Compound & Symmetry & Functional & Result \\
\hline
orthorhombic MgGeV$_{2}$O$_{8}$ & Pmm2, no. 25 & ML-r2SCAN meta-GGA & electronic contribution to the dielectric constant 4.8 \\
tetragonal Y$_{5}$Zn$_{3}$ & P4/mmm, no. 123 & ML-r2SCAN meta-GGA & compression modulus 55 GPa \\